Rough figures, taken from calculations and perturbed at random

θ-Al2O3, complex of Mg replacing an Al atom and a vacancy on the Al site by approximate HSE06 (remark: the host may rearrange around Mg_Al–v_Al(+1); Mg_Al–v_Al can rearrange into a lower defect; the host may rearrange around v_Al(+1)) → binding energy of the pair in charge state +1 0.73 eV
monoclinic ZrO2, F_O-F_O pair by approximate HSE06 (remark: at or just beyond a band edge in HSE06) → 0/-1 level relative to the VBM 6.02 eV